crystal & symmetry & system & theory & remark & result \\
\hline
a-Se$_{0.73}$Ag$_{0.15}$Ga$_{0.12}$ & - & - & ML-r²SCAN+rVV10 & a learned potential made the glass & density 5.24 g cm⁻³ \\
Zr & P6$_{3}$/mmc, #194 & dilute Ga impurity & ML-r2SCAN & - & solution energy relative to the elemental solute -0.88 eV \\